Rough figures, taken from calculations and perturbed at random

Calculations on the (Ga_Al–Cuᵢ) defect complex in alpha-Al₂O₃ (space group R3̄c, #167) with approximate DFT-HSE06 yield a double donor level (+2/+1) above Ev of 2.69 eV.

Calculations on the (Nb_Ti–Y_Ti) defect complex in anatase TiO₂ with approximate DFT-HSE06 yield a donor level (+1/0) above Ev of 1.02 eV.

Calculations on the (P_N–Beᵢ) defect complex in wurtzite GaN with approximate DFT-HSE06 (remark: the host may rearrange around P_N–Be_i(0)) yield a transition level (+2/0) above Ev of 2.9 eV.

With approximate DFT-HSE06, we obtain for the (Au_Si–Fᵢ) defect complex in diamond cubic Si (space group Fd3̄m, #227) a double donor level (+2/+1) above Ev of 0.07 eV.

Calculations on interstitial H next to interstitial O in cubic Y2O3 (space group Ia-3) with approximate DFT-HSE06 yield a double donor level (+2/+1) above Ev of 0.54 eV.

With approximate DFT-HSE06, we obtain for the (V_Si–Hᵢ) defect complex in zinc-blende Si₀.₅Ge₀.₅ (ordered alloy phase) a donor level (+1/0) above Ev of 0.71 eV.

Calculations on the (Ti_Hf–V_Hf) defect complex in o-HfO₂ (space group Pca2₁, #29) with approximate DFT-HSE06 (remark: the host may rearrange around Ti_Hf–v_Hf(0); the host may rearrange around Ti_Hf–v_Hf(-1); Ti_Hf–v_Hf can rearrange into a lower defect) yield an acceptor level (0/-1) above Ev of 1.56 eV.

With approximate DFT-HSE06, we obtain for the (P_Si–Sc_Si) defect complex in 4H-SiC (space group P6₃mc, #186) a donor level (+1/0) above Ev of -0.35 eV.

With approximate DFT-HSE06, we obtain for Li on Ga's site next to interstitial H in beta-Ga2O3 (space group C2/m) an acceptor level (0/-1) above Ev of 0.64 eV.

Calculations on the (Zn_Ga–V_Ga) defect complex in InGaZnO₄ (space group P2/m, #10) (ordered alloy phase) with approximate DFT-HSE06 (remark: Zn_Ga–v_Ga(-4) may not be converged) yield a transition level (-3/-4) above Ev of 2.81 eV.

With approximate DFT-HSE06, we obtain for the (Y_La–Y_La) defect complex in hexagonal La₂O₃ a donor level (+1/0) above Ev of 0.62 eV.

Calculations on the (N_O–V_In) defect complex in bixbyite In₂O₃ with approximate DFT-HSE06 yield a transition level (+2/0) above Ev of 2.57 eV.